| compound | space group | case | functional | remark | result |
|---|---|---|---|---|---|
| DyZnSO₇H₃ | Pnma | - | ML-r2SCAN+U | - | minimal lattice thermal conductivity (k_min) 1.3 W/m·K |
| GaCuRhMg | F-43m | - | ML-r²SCAN | - | plasmonic quality factor −ε_1/ε_2 at 633 nm 0.8 |
| AgFeGd | Amm2 | - | ML-r²SCAN | - | density of states at the Fermi level 0.66 per eV per atom |
| Ni₃NdC | Pm-3m | - | ML-r²SCAN | - | interband ε_2 at 1.25 eV 15 |
| Li₃AlLu₂O₆ | P-1 | - | ML-r²SCAN | - | phonon free energy F_ph(1000 K) -199 meV atom⁻¹ |
| NaInGe2O6 | C2/c | at 300 K | ML-r²SCAN | - | median mean free path of heat-carrying phonons 19 nm |
| Ti₅In₃N₉H₂ | R3m | - | ML-r²SCAN | - | cohesive energy of the solid 5.1 eV/atom |
| Ba6SrPo(BO3)6 | R-3 | interstitial H, in the growth that favours it most | ML-r2SCAN with HSE06 band edges | further charges may be stable | defect formation energy of the +1 charge state for E_F at the valence band edge -1.2 eV |